Machine-learning estimates, not calculations

ML-r2SCAN+rVV10 run on Nb4N5 (001) on a Nb5Se4 (110) substrate finished: work of separation per unit area = 1.4 J m-2
ML-r2SCAN+rVV10 run on ZrRu (110) on a Lu2Si2O7 (110) substrate (remark: this method failed a lab check: work of separation) finished: work of separation per unit area = 1.4 J m-2
ML-r2SCAN+rVV10 run on I41/amd YSi2(001) on R-3 La4Ti3O12(10-14) (remark: this method failed a lab check: work of separation) finished: work of separation per unit area = 1 J m-2
ML-r2SCAN+rVV10 run on Pnma IrSi(101) on R-3m Bi4Se3(0001) finished: work of separation per unit area = 1 J m-2
ML-r2SCAN+rVV10 run on GdVO4 (110) on a MgSiAs2 (100) substrate finished: work of separation per unit area = 1 J m-2
ML-r2SCAN+rVV10 run on Pd3B (001) on an orthorhombic BiVO4 (010) substrate (remark: this method failed a lab check: work of separation) finished: work of separation per unit area = 1.1 J m-2
ML-r2SCAN+rVV10 run on Pm-3m NdCd(110) on Fdd2 Sr3P4(110) (remark: this method failed a lab check: work of separation) finished: work of separation per unit area = 1.4 J m-2
ML-r2SCAN+rVV10 run on AlAs (110) on a ZnSiAs2 (101) substrate finished: work of separation per unit area = 0.9 J m-2
ML-r2SCAN+rVV10 run on MgPd (110) on a SnO2 (110) substrate (remark: this method failed a lab check: work of separation) finished: work of separation per unit area = 2 J m-2
ML-r2SCAN+rVV10 run on Fm-3m Co2FeAl(110) on Cmcm Sr2Ta2O7(010) (remark: this method failed a lab check: work of separation) finished: work of separation per unit area = 0.8 J m-2
ML-r2SCAN+rVV10 run on ZrTe3 (001) on a TiS2 (0001) substrate (remark: this method failed a lab check: work of separation) finished: work of separation per unit area = 0.3 J m-2
ML-r2SCAN+rVV10 run on Ti (0001) on a RbCaF3 (100) substrate (remark: this method failed a lab check: work of separation) finished: work of separation per unit area = 0.9 J m-2
ML-r2SCAN+rVV10 run on ZrRu (110) on a MnPd (101) substrate finished: work of separation per unit area = 3.6 J m-2
ML-r2SCAN+rVV10 run on HfSiS (001) on a ZnAl2S4 (100) substrate (remark: this method failed a lab check: work of separation) finished: work of separation per unit area = 0.4 J m-2
ML-r2SCAN+rVV10 run on PdTe (10-10) on a ZrSe2 (0001) substrate (remark: this method failed a lab check: work of separation) finished: work of separation per unit area = 0.3 J m-2
ML-r2SCAN+rVV10 run on WTe2 (001) on a TaSb2 (10-1) substrate finished: work of separation per unit area = 0.3 J m-2
ML-r2SCAN+rVV10 run on Pm-3m Sr3SnO(100) on C2/m Lu2Si2O7(110) (remark: this method failed a lab check: work of separation) finished: work of separation per unit area = 1 J m-2
ML-r2SCAN+rVV10 run on SrHfO3 (010) on a KZnF3 (110) substrate finished: work of separation per unit area = 1 J m-2
ML-r2SCAN+rVV10 run on Ni3Sn4 (001) on a Pt2B (10-10) substrate finished: work of separation per unit area = 2.5 J m-2
ML-r2SCAN+rVV10 run on TbHg (110) on a CaCl2 (010) substrate (remark: this method failed a lab check: work of separation) finished: work of separation per unit area = 0.5 J m-2
ML-r2SCAN+rVV10 run on HfTe5 (010) on a ZrTe5 (010) substrate finished: work of separation per unit area = 0.3 J m-2
ML-r2SCAN+rVV10 run on Bi2Se3O10 (100) on a TiO2 (112) (I4_1/amd) substrate finished: work of separation per unit area = 0.8 J m-2
ML-r2SCAN+rVV10 run on Fd-3m LiZn(111) on I41/amd TiO2(101) (remark: this method failed a lab check: work of separation) finished: work of separation per unit area = 1.2 J m-2
ML-r2SCAN+rVV10 run on InGaSb2 (001) [zincblende (100)] on a Sr3Ti2O7 (001) substrate finished: work of separation per unit area = 0.8 J m-2